HfS2 monolayer in contact with Sn(101) was studied in ML-r2SCAN+rVV10 with HSE06 band edges (remark: this method failed a lab check), where its Ec − EF at the interface equals 0.3 eV.
α-In2Se3 monolayer (tetrahedral In down) in contact with Sc(0001) was studied in ML-r2SCAN+rVV10 with HSE06 band edges (remark: this method failed a lab check), where its Ec − EF at the interface equals 0.4 eV.
MoTe2 monolayer in contact with RuAl(110) was studied in ML-r2SCAN+rVV10 with HSE06 band edges (remark: this method failed a lab check), where its Ec − EF at the interface equals 0.7 eV.
Within ML-r2SCAN+rVV10 with HSE06 band edges, PtTe2 monolayer in contact with Sn(101) (remark: this method failed a lab check) is found to have an Ec − EF at the interface of 0.7 eV.
SnS monolayer in contact with Ir(110) was studied in ML-r2SCAN+rVV10 with HSE06 band edges (remark: this method failed a lab check), where its Ec − EF at the interface equals 0.7 eV.
Within ML-r2SCAN+rVV10 with HSE06 band edges, monolayer ZrSe3 on Sn(100) (remark: this method failed a lab check) is found to have an Ec − EF at the interface of 0.4 eV.
Within ML-r2SCAN+rVV10 with HSE06 band edges, monolayer PtTe2 on Hf(0001) (remark: this method failed a lab check) is found to have an Ec − EF at the interface of 1.0 eV.
WSi2N4 monolayer in contact with VSe2 was studied in ML-r2SCAN+rVV10 with HSE06 band edges (remark: this method failed a lab check), where its Ec − EF at the interface equals 2.2 eV.